Surrogate-model predictions

Na(100) grown on Ag(111); estimated r2SCAN+rVV10; work of separation: 1.03 J/m²
I41md NbAs(101) on Fm-3m LaTe(100); estimated r2SCAN+rVV10; work of separation: 1.96 J/m²
In(001) grown on As2SO6(001); estimated r2SCAN+rVV10 (remark: this method failed a lab check: work of separation); work of separation: 0.32 J/m²
BaMoO3(111) grown on NiS(11-20); estimated r2SCAN+rVV10; work of separation: 2.58 J/m²
monoclinic MoO2(10-1) grown on Pd4S(110); estimated r2SCAN+rVV10; work of separation: 1.58 J/m²
Pt2Ge3(100) grown on TbNiSb(110); estimated r2SCAN+rVV10 (remark: this method failed a lab check: work of separation); work of separation: 2.35 J/m²
InTe(110) grown on Ba3SnO(110); estimated r2SCAN+rVV10; work of separation: 1.2 J/m²
RuAl(110) coating on MgF2(100); estimated r2SCAN+rVV10 (remark: this method failed a lab check: a work of adhesion's change between two substrates); work of separation: 0.39 J/m²
BaS(100) grown on Na2S(110); estimated r2SCAN+rVV10; work of separation: 0.71 J/m²
Tc(0001) grown on TiH2(101); estimated r2SCAN+rVV10; work of separation: 3.55 J/m²
TiSe2(0001) grown on Sr3P2O8(01-12); estimated r2SCAN+rVV10 (remark: this method failed a lab check: work of separation); work of separation: 0.28 J/m²
SrGa4(103) grown on SrHBr(001); estimated r2SCAN+rVV10 (remark: this method failed a lab check: work of separation); work of separation: 0.3 J/m²